At the ML-DFT (r2SCAN) level, the (201) surface of EuCuNSe (P4/nmm) shows a workfunction of 4.6 eV.

At the ML-DFT (r2SCAN) level, the Al₂CoTi (113) surface (P4/mmm, no. 123) shows a workfunction of 4.3 eV.